Surrogate-model predictions

ML-predicted r²SCAN+rVV10 gives Fm-3m ZrC (100) on a Pm-3m BaNbO3 (100) substrate a work of separation of 1.7 J/m².
ML-predicted r²SCAN+rVV10 gives Fm-3m ZrN(100) on Pm-3m TiTc(100) a work of separation of 5.8 J/m².
ML-predicted r²SCAN+rVV10 gives P6/mmm YB2 (10-11) on a Pnnm NiSb2 (010) substrate a work of separation of 1.7 J/m².
ML-predicted r²SCAN+rVV10 gives P213 PtAl(100) on Fd-3m C(100) (remark: this method failed a lab check: work of separation) a work of separation of 3.3 J/m².